{"compound": "orthorhombic Y2MnO5", "space_group": "No. 62", "method": "ML-r²SCAN", "remark": "without LO-TO splitting", "maximum zone-center phonon frequency (no LO-TO splitting) [cm-1]": 742}
{"compound": "rhombohedral TlMg2OsO6", "space_group": "No. 146", "method": "ML-r²SCAN+U", "remark": "without LO-TO splitting", "maximum zone-center phonon frequency (no LO-TO splitting) [cm-1]": 710}
{"compound": "tetragonal Ca6Hf3InSn6Pd11", "space_group": "No. 139", "method": "ML-r²SCAN", "remark": "without LO-TO splitting", "maximum zone-center phonon frequency (no LO-TO splitting) [cm-1]": 224}
{"compound": "triclinic FePb(BO3)2", "space_group": "No. 2", "method": "ML-r²SCAN+U", "remark": "without LO-TO splitting", "maximum zone-center phonon frequency (no LO-TO splitting) [cm-1]": 1263}
{"compound": "LaFeO3", "space_group": "R-3c", "method": "ML-r²SCAN+U", "remark": "without LO-TO splitting", "maximum zone-center phonon frequency (no LO-TO splitting) [cm-1]": 682}
{"compound": "Na2MnAl2WO8", "space_group": "Pmn21", "method": "ML-r²SCAN", "remark": "without LO-TO splitting", "maximum zone-center phonon frequency (no LO-TO splitting) [cm-1]": 953}
{"compound": "monoclinic C6H12O4·H2O", "space_group": "No. 5", "method": "ML-r²SCAN", "remark": "without LO-TO splitting", "maximum zone-center phonon frequency (no LO-TO splitting) [cm-1]": 3272}
{"compound": "monoclinic LaSmSiO5", "space_group": "No. 14", "method": "ML-r²SCAN", "remark": "without LO-TO splitting", "maximum zone-center phonon frequency (no LO-TO splitting) [cm-1]": 971}
{"compound": "rhombohedral InCrF6", "space_group": "No. 148", "method": "ML-r²SCAN+U", "remark": "without LO-TO splitting", "maximum zone-center phonon frequency (no LO-TO splitting) [cm-1]": 621}
{"compound": "monoclinic strontium molybdenum trioxide (SrMoO3)", "space_group": "No. 15", "method": "ML-r²SCANh", "remark": "without LO-TO splitting", "maximum zone-center phonon frequency (no LO-TO splitting) [cm-1]": 764}
{"compound": "trigonal Al3In7Ge2Mo3F30", "space_group": "No. 149", "method": "ML-r²SCAN", "remark": "without LO-TO splitting", "maximum zone-center phonon frequency (no LO-TO splitting) [cm-1]": 645}
{"compound": "langasite-type Sr3Ga3Si2NbO14", "method": "ML-r²SCAN", "remark": "without LO-TO splitting", "maximum zone-center phonon frequency (no LO-TO splitting) [cm-1]": 989}